Estimates from a network trained on simulations for materials that may not exist (not simulated directly).

| Compound | Method | Remark | Work of separation per unit area [J/m^2] |
|---|---|---|---|
| Ag2SiS3 (10-1)/Y2Ge2O7 (001) junction | ML-r2SCAN+rVV10 | this method failed a lab check | 0.76 |
| Pnma Sb2Se3(100) on Pm-3m Cu3Au(111) | ML-r2SCAN+rVV10 | this method failed a lab check | 1.02 |
| MoP (10-11)/FeAl3 (111) [P4_2/mnm] junction, coincidence cell 2 | ML-r2SCAN+rVV10 | this method failed a lab check | 3.41 |
| cubic CdSe (110)/ZrS3 (001) junction | ML-r2SCAN+rVV10 | this method failed a lab check | 0.21 |
| Ta (110)/CuSbS2 (001) junction | ML-r2SCAN+rVV10 | this method failed a lab check | 3.41 |
| Pt2Te3 (0001)/PbZrO3 (001) junction | ML-r2SCAN+rVV10 | this method failed a lab check | 0.48 |
| CoAl (110)/Sc2C (0001) junction, coincidence cell 2 | ML-r2SCAN+rVV10 | this method failed a lab check | 3.42 |
| HoHg (110)/Mg3Sb2 (10-11) junction | ML-r2SCAN+rVV10 | this method failed a lab check | 1.23 |
| Cu (111)/ZrH2 (101) junction, coincidence cell 2 | ML-r2SCAN+rVV10 | this method failed a lab check | 2.52 |
| Si (111)/Cu2ZnGeS4 (110) junction | ML-r2SCAN+rVV10 | this method failed a lab check | 1.67 |
| PdCoO2 (0001)/NbRh3 (111) junction | ML-r2SCAN+rVV10 | this method failed a lab check | 5.43 |
| Pm-3m LiTl(110) on P21/m HfTe3(001) | ML-r2SCAN+rVV10 | this method failed a lab check | 0.79 |
| Nb3Al2C (100)/WS2 (0001) junction | ML-r2SCAN+rVV10 | this method failed a lab check | 1.13 |
| SrCaSi (001)/Si3Ge (110) [diamond structure (100)] junction | ML-r2SCAN+rVV10 | this method failed a lab check | 1.81 |
| Ta2N (11-2-1)/SiO2 (001) [P4_12_12] junction | ML-r2SCAN+rVV10 | this method failed a lab check | 2.79 |
| body-centered cubic W (100)/cubic ZrO2 (111) junction | ML-r2SCAN+rVV10 | this method failed a lab check | 2.33 |